Learned estimates of DFT results for real and hypothetical materials

amorphous Ti51Ni49 oxynitride with 45% N by ML-r2SCAN with HSE06's shift (remark: a learned potential made the glass; this method failed a lab check) → predicted Tauc gap 2.92 eV
amorphous Ga88B12 oxide by ML-r2SCAN with HSE06's shift (remark: a learned potential made the glass; this method failed a lab check) → predicted Tauc gap 3.59 eV
a-Si0.58P0.28Na0.08Ba0.06O1.96 by ML-r2SCAN with HSE06's shift (remark: a learned potential made the glass; this method failed a lab check) → predicted Tauc gap 7.18 eV
amorphous hafnium lutetium strontium oxynitride (Lu/(Hf+Lu+Sr) = 0.25, Sr/(Hf+Lu+Sr) = 0.14, N/(N+O) = 0.5) by ML-r2SCAN with HSE06's shift (remark: a learned potential made the glass; this method failed a lab check) → predicted Tauc gap 3.22 eV
amorphous lanthanum yttrium oxynitride (Y/(La+Y) = 0.24, N/(N+O) = 0.29) by ML-r2SCAN with HSE06's shift (remark: a learned potential made the glass; this method failed a lab check) → predicted Tauc gap 2.91 eV
a-Si0.54P0.29K0.17O1.89 by ML-r2SCAN with HSE06's shift (remark: a learned potential made the glass; this method failed a lab check) → predicted Tauc gap 7.17 eV
amorphous Si77Ti17B6 oxide by ML-r2SCAN with HSE06's shift (remark: a learned potential made the glass; this method failed a lab check) → predicted Tauc gap 5.06 eV
a-Nb0.43Ba0.29Al0.28O1.785 by ML-r2SCAN with HSE06's shift (remark: a learned potential made the glass; this method failed a lab check) → predicted Tauc gap 4.75 eV
a-Ta0.61Sc0.22Hf0.17O2.195 by ML-r2SCAN with HSE06's shift (remark: a learned potential made the glass; this method failed a lab check) → predicted Tauc gap 4.80 eV
amorphous Ba45Ge34La21 oxide by ML-r2SCAN with HSE06's shift (remark: a learned potential made the glass; this method failed a lab check) → predicted Tauc gap 4.91 eV
amorphous Si73B18Mg9 oxynitride with 43% N by ML-r2SCAN with HSE06's shift (remark: a learned potential made the glass; this method failed a lab check) → predicted Tauc gap 5.24 eV
a-Al0.61Hf0.31Ta0.08O1.735 by ML-r2SCAN with HSE06's shift (remark: a learned potential made the glass; this method failed a lab check) → predicted Tauc gap 5.28 eV
a-Ta0.65Si0.19Sr0.16O2.165 by ML-r2SCAN with HSE06's shift (remark: a learned potential made the glass; this method failed a lab check) → predicted Tauc gap 4.85 eV
amorphous zirconium hafnium silicon yttrium oxynitride (Hf/(Zr+Hf+Si+Y) = 0.4, Si/(Zr+Hf+Si+Y) = 0.1, Y/(Zr+Hf+Si+Y) = 0.07, N/(N+O) = 0.35) by ML-r2SCAN with HSE06's shift (remark: a learned potential made the glass; this method failed a lab check) → predicted Tauc gap 3.48 eV
a-W0.55S0.45 by ML-r2SCAN with HSE06's shift (remark: a learned potential made the glass; this method failed a lab check) → predicted Tauc gap 2.49 eV
amorphous Ti38Nb27Si18Al17 oxide by ML-r2SCAN with HSE06's shift (remark: a learned potential made the glass; this method failed a lab check) → predicted Tauc gap 4.25 eV
a-Ta0.96Ti0.04O2.48 by ML-r2SCAN with HSE06's shift (remark: a learned potential made the glass; this method failed a lab check) → predicted Tauc gap 4.60 eV
a-Al0.72P0.24Si0.04O1.76 by ML-r2SCAN with HSE06's shift (remark: a learned potential made the glass; this method failed a lab check) → predicted Tauc gap 6.36 eV
amorphous Ge37Si15S48 by ML-r2SCAN with HSE06's shift (remark: a learned potential made the glass; this method failed a lab check) → predicted Tauc gap 1.06 eV
a-Si0.52Ca0.35Mg0.13O1.52 by ML-r2SCAN with HSE06's shift (remark: a learned potential made the glass; this method failed a lab check) → predicted Tauc gap 6.28 eV
a-Si0.83Te0.17O2 by ML-r2SCAN with HSE06's shift (remark: a learned potential made the glass; this method failed a lab check) → predicted Tauc gap 4.60 eV
amorphous Y45Au36Ti19 oxide by ML-r2SCAN with HSE06's shift (remark: a learned potential made the glass; this method failed a lab check) → predicted Tauc gap 3.72 eV
amorphous barium silicon boron oxynitride (Si/(Ba+Si+B) = 0.41, B/(Ba+Si+B) = 0.15, N/(N+O) = 0.49) by ML-r2SCAN with HSE06's shift (remark: a learned potential made the glass; this method failed a lab check) → predicted Tauc gap 3.82 eV
amorphous hafnium titanium oxynitride (Ti/(Hf+Ti) = 0.17, N/(N+O) = 0.46) by ML-r2SCAN with HSE06's shift (remark: a learned potential made the glass; this method failed a lab check) → predicted Tauc gap 3.09 eV
a-Ta0.88Ge0.12O2.44 by ML-r2SCAN with HSE06's shift (remark: a learned potential made the glass; this method failed a lab check) → predicted Tauc gap 4.73 eV
amorphous magnesium silicon oxynitride (Si/(Mg+Si) = 0.42, N/(N+O) = 0.15) by ML-r2SCAN with HSE06's shift (remark: a learned potential made the glass; this method failed a lab check) → predicted Tauc gap 5.07 eV
a-Zr0.75Al0.25O1.875 by ML-r2SCAN with HSE06's shift (remark: a learned potential made the glass; this method failed a lab check) → predicted Tauc gap 5.21 eV
amorphous Al52Zr48 oxynitride with 32% N by ML-r2SCAN with HSE06's shift (remark: a learned potential made the glass; this method failed a lab check) → predicted Tauc gap 3.74 eV
amorphous silicon calcium oxynitride (Ca/(Si+Ca) = 0.31, N/(N+O) = 0.18) by ML-r2SCAN with HSE06's shift (remark: a learned potential made the glass; this method failed a lab check) → predicted Tauc gap 5.72 eV
amorphous Al58Ta26Zr16 oxide by ML-r2SCAN with HSE06's shift (remark: a learned potential made the glass; this method failed a lab check) → predicted Tauc gap 5.01 eV
amorphous Al90B10 oxide by ML-r2SCAN with HSE06's shift (remark: a learned potential made the glass; this method failed a lab check) → predicted Tauc gap 5.72 eV
amorphous germanium oxynitride (N/(N+O) = 0.61) by ML-r2SCAN with HSE06's shift (remark: a learned potential made the glass; this method failed a lab check) → predicted Tauc gap 3.17 eV